# Predictions of a model fitted to DFT for known or invented materials (not first-principles results)

[ML-r2SCAN meta-GGA] Sr3Ir2Zn3 (space group Cmcm): reflectance (λ = 633 nm) = 51.4 %